Machine-learning estimates for possibly hypothetical materials (not first-principles results).

We ran ML-r²SCAN+rVV10 with HSE06 band edges on a film of Cs₂PbCl₆ (111) (Fm3̄m) on Cs₂HgO₂ (101) (I4/mmm) and found that its valence offset (film less substrate) is -1.66 eV.
We ran ML-PBEsol + spin-orbit coupling on Ag1 Bi3 In2 Ir5 Pt10 [#189] and found that its phonon-limited resistivity at 300 K is 55 μΩ cm.
When the MoP (101̄1) (P6̄m2)/ThN (100) (Fm3̄m) interface is calculated with ML-r²SCAN+rVV10 (remark: this method failed a lab check), the work of separation is 2.90 J/m².
We ran ML-DFT (r2SCAN) on Cu₃Se₂ in contact with GaN (101̄0) and found that its interface energy is 1.40 J/m².
When Fe1 Ga3 In2 La3 [#189] is calculated with ML-DFT (r2SCAN), the plasma frequency is 1.73 eV.
When a (1 1 0) slab of Ag2 Sc3 Zn2 [#139] is calculated with ML-DFT (r2SCAN), the surface energy is 1.33 J/m².
We ran ML-r²SCAN+rVV10 with HSE06 band edges on I-42m Cu2CdSnTe4(001) on Fm-3m CaSe(100) and found that its valence offset (film less substrate) is 0.88 eV.
When IrO₂ (101) (P4₂/mnm) deposited on CaZrO₃ (001) (Pnma) is calculated with ML-r²SCAN+rVV10 with HSE06 band edges (remark: this method failed a lab check), the electron barrier is 2.60 eV.
When amorphous S70Al20Y10 oxynitride with 29% N is calculated with an ML model of a learned potential, the density is 3.31 g/cm³.
We ran ML-r²SCAN+rVV10 with HSE06 band edges on Cmcm ZrSi2(001) on I-42m NiSi3P4(100) (remark: this method failed a lab check) and found that its electron barrier is 0.50 eV.
We ran ML-HSE06 + spin-orbit coupling on GaAs/ZnS₁₋ₓSeₓ (x = 0.9375) on Cd₀.₆₂₅Mg₀.₃₇₅S(001) (remark: this method failed a lab check) and found that its electron barrier from the first layer into the second is 0.24 eV.
When a stack of two FeC₂N₂Te₂ monolayers is calculated with ML-r²SCAN+rVV10 (remark: this method failed a lab check), the work of separation is 0.250 J/m².